Surrogate-model predictions

* β-gallium oxide, complex formed by As at the Ga position and Cl at an interstitial site: ML-predicted HSE06 (remark: shallow levels aren't counted) triple donor level (2+/3+) above Ev 2.03 eV
* 4H-silicon carbide, complex formed by S at the C position and Zn at the Si position: surrogate HSE06 (remark: shallow levels aren't counted) donor level (0/+) above Ev 0.14 eV
* CuAu-I ordered InGaAs₂ in P4̄m2, no. 115, complex formed by Mo at the In position and Ti at the Ga position, modeled as an ordered alloy: surrogate HSE06 (remark: shallow levels aren't counted) double donor level (+/2+) above Ev 0.3 eV
* bixbyite indium oxide in Ia3̄, no. 206, complex formed by C at the O position and Li at the In position: ML-estimated HSE06 (remark: shallow levels aren't counted) transition level (2+/4+) above Ev 1.87 eV